Learned estimates of DFT results for possibly hypothetical materials:

Cs2Ba2Sr4Lu4O13 (space group P-1, #2), (0 1 0) surface; ML-r2SCAN; ΔE_F* (r2SCAN): -0.12 eV
BaCoAs2 (space group Fmm2, #42), (1 1 1) surface; ML-r2SCAN; energy of adsorption of CO (r²SCAN meta-GGA): -1.50 eV
Zr2Pd2Mn (space group P4/mbm, #127), (2 0 1) surface; ML-BEEF-vdW, on RPBE's structures; energy of adsorption Ead of nitrogen at the BEEF-vdW level: -1.81 eV
SnNiSb (space group P4/nmm), (001) surface; ML-RPBE; E_ads of CH3 (RPBE): 1.10 eV
Cs4TeS (space group R-3m, #166), (0001) surface; an ML model of the study of adsorption in HSE06+D4 (starting from r2SCAN+rVV10's structures); O adsorption energy (HSE06+D4): 1.51 eV
YPdZn6 (space group P4/mmm, #123), (1 1 0) surface; an ML model of the study of adsorption in HSE06 (starting from r2SCAN's structures); HSE06 ΔE_ads(Cl): -2.00 eV
W3Ga (space group Pm-3n, #223), (2 1 0) surface; ML-RPBE; energy of nitrogen adsorption with the revised Perdew–Burke–Ernzerhof (RPBE) functional: -1.50 eV
Pt9Cu2In (space group P4/mmm), (102) surface; ML-r2SCAN; ΔE_O* (r2SCAN): 0.98 eV
N3Ir5 (space group Amm2), (100) surface; ML-r2SCAN; ΔE_H* (r2SCAN): -0.88 eV
PdMnO4 (space group I4_1/a, #88), (0 0 1) surface; ML-RPBE; energy of hydrogen adsorption with the revised Perdew–Burke–Ernzerhof (RPBE) functional: -1.64 eV
Ba3Ti2Ge5 (space group P4/nmm), (103) surface; ML-RPBE; energy of sulfur adsorption with the revised Perdew–Burke–Ernzerhof (RPBE) functional: -2.30 eV
Sc2Mg3Ga3 (space group Pm, #6), (2 1 0) surface; an ML model of the study of adsorption in HSE06 (starting from r2SCAN's structures); ΔE_ads(H2O) at the HSE06 level: -0.90 eV
PtIn (space group Pm-3m, #221), (1 1 0) surface; ML-RPBE; E_ads of CH3 (RPBE): 1.30 eV
Ni5Si3 (space group Cmmm, #65), (2 2 1) surface; ML-RPBE; energy of hydrogen adsorption with the revised Perdew–Burke–Ernzerhof (RPBE) functional: -0.45 eV
MnTiB4 (space group P6/mmm, #191), (10-12) surface; ML-r2SCAN; ΔE_F* (r2SCAN): -1.58 eV
CeBr (space group R-3m, #166), (0001) surface; ML-RPBE; energy of oxygen adsorption with the revised Perdew–Burke–Ernzerhof (RPBE) functional: -1.07 eV